According to ML-HSE06 with spin–orbit coupling, the InGaAs (In content 31.25%)/In₀.₁₂₅Al₀.₈₇₅As₀.₉₃₇₅P₀.₀₆₂₅ interface, coherently strained to (001)-oriented GaAs (remark: this method failed a lab check) has a CBM of In₀.₁₂₅Al₀.₈₇₅As₀.₉₃₇₅P₀.₀₆₂₅ relative to In₀.₃₁₂₅Ga₀.₆₈₇₅As of 0.44 eV.

At the ML-HSE06 with spin–orbit coupling level, InAs/In0.4375Al0.5625As0.5P0.5 on In0.25Al0.75As(001) (remark: this method failed a lab check) shows a CBM of In₀.₄₃₇₅Al₀.₅₆₂₅As₀.₅P₀.₅ relative to InAs of 0.92 eV.

At the ML-HSE06 with spin–orbit coupling level, the In₀.₈₁₂₅Al₀.₁₂₅Ga₀.₀₆₂₅P/In₀.₁₂₅Ga₀.₈₇₅As₀.₂₅P₀.₇₅ interface, coherently strained to (110)-oriented In₀.₁₂₅Al₀.₂₅Ga₀.₆₂₅As (remark: this method failed a lab check) shows a CBM of In₀.₁₂₅Ga₀.₈₇₅As₀.₂₅P₀.₇₅ relative to In₀.₈₁₂₅Al₀.₁₂₅Ga₀.₀₆₂₅P of 0.00 eV.

At the ML-HSE06 with spin–orbit coupling level, In0.3125Ga0.6875As0.75Sb0.25/ZnTe on GaSb(001) (remark: this method failed a lab check) shows a CBM of ZnTe relative to In₀.₃₁₂₅Ga₀.₆₈₇₅As₀.₇₅Sb₀.₂₅ of 1.35 eV.

According to ML-HSE06 with spin–orbit coupling, the AlGaN (Al content 75%)/InAlN (In content 12.5%) interface, coherently strained to (101̄0)-oriented GaN (remark: this method failed a lab check) has a CBM of In₀.₁₂₅Al₀.₈₇₅N relative to Al₀.₇₅Ga₀.₂₅N of -0.28 eV.

At the ML-HSE06 with spin–orbit coupling level, the In₀.₃₇₅Al₀.₁₂₅Ga₀.₅As₀.₈₁₂₅P₀.₁₈₇₅/Al₀.₁₂₅Ga₀.₈₇₅As₀.₂₅P₀.₇₅ interface, coherently strained to (001)-oriented InP (remark: this method failed a lab check) shows a CBM of Al₀.₁₂₅Ga₀.₈₇₅As₀.₂₅P₀.₇₅ relative to In₀.₃₇₅Al₀.₁₂₅Ga₀.₅As₀.₈₁₂₅P₀.₁₈₇₅ of 0.18 eV.

According to ML-HSE06 with spin–orbit coupling, the InAlAs (In content 31.25%)/AlAsP (P content 68.75%) interface, coherently strained to (001)-oriented InP (remark: this method failed a lab check) has a CBM of AlAs₀.₃₁₂₅P₀.₆₈₇₅ relative to In₀.₃₁₂₅Al₀.₆₈₇₅As of -0.45 eV.

At the ML-HSE06 with spin–orbit coupling level, the In₀.₃₁₂₅Ga₀.₆₈₇₅As₀.₃₇₅P₀.₆₂₅/SiGe (Ge content 25%) interface, coherently strained to (001)-oriented Si₀.₇₈₁₂₅Ge₀.₂₁₈₇₅ (remark: this method failed a lab check) shows a CBM of Si₀.₇₅Ge₀.₂₅ relative to In₀.₃₁₂₅Ga₀.₆₈₇₅As₀.₃₇₅P₀.₆₂₅ of -0.28 eV.

According to ML-HSE06 with spin–orbit coupling, the AlAs/InAlP (In content 6.25%) interface, coherently strained to (001)-oriented GaAs₀.₁₈₇₅P₀.₈₁₂₅ (remark: this method failed a lab check) has a CBM of In₀.₀₆₂₅Al₀.₉₃₇₅P relative to AlAs of -0.12 eV.

According to ML-HSE06 with spin–orbit coupling, the MgZnO (Mg content 12.5%)/InAlN (In content 12.5%) interface, coherently strained to (0001)-oriented ZnO (remark: this method failed a lab check) has a CBM of In₀.₁₂₅Al₀.₈₇₅N relative to Mg₀.₁₂₅Zn₀.₈₇₅O of 0.84 eV.

At the ML-HSE06 with spin–orbit coupling level, the In₀.₃₇₅Ga₀.₆₂₅As₀.₃₇₅Sb₀.₆₂₅/InAlSb (In content 43.75%) interface, coherently strained to (001)-oriented AlSb (remark: this method failed a lab check) shows a CBM of In₀.₄₃₇₅Al₀.₅₆₂₅Sb relative to In₀.₃₇₅Ga₀.₆₂₅As₀.₃₇₅Sb₀.₆₂₅ of 0.96 eV.

At the ML-HSE06 with spin–orbit coupling level, the GaAsP (P content 12.5%)/Al₀.₁₈₇₅Ga₀.₈₁₂₅As₀.₁₂₅P₀.₈₇₅ interface, coherently strained to (001)-oriented GaAs (remark: this method failed a lab check) shows a CBM of Al₀.₁₈₇₅Ga₀.₈₁₂₅As₀.₁₂₅P₀.₈₇₅ relative to GaAs₀.₈₇₅P₀.₁₂₅ of -0.03 eV.